A fitted model's guesses for real and hypothetical materials (not calculations)

| compound | symmetry | theory | formation energy [eV/atom] |
|---|---|---|---|
| DyRuB$_2$ | Pnma | ML-r2SCAN meta-GGA | -0.7 |
| RbZnIn11Te3As10 | P3m1 | ML-r2SCAN+rVV10 | -0.4 |
| WP$_{12}$ | I-42m | ML-r2SCAN meta-GGA | 0.0 |
| Mn$_3$V$_3$Co$_3$NiGe$_3$ | Pmn2$_1$ | ML-r2SCAN meta-GGA | -0.3 |
| Rb$_8$As$_2$Te | P4/nmm | ML-r2SCAN+rVV10 | -0.6 |
| Cu$_2$HfSe$_3$ | C2/m | ML-r2SCAN meta-GGA | -0.9 |
| SrMg$_3$Mn$_4$O$_{12}$ | Pmc2$_1$ | ML-r2SCAN meta-GGA | -2.4 |
| Ba$_2$FeCr$_2$O$_8$(OH) | P2$_1$/m | ML-r2SCAN+U | -2.3 |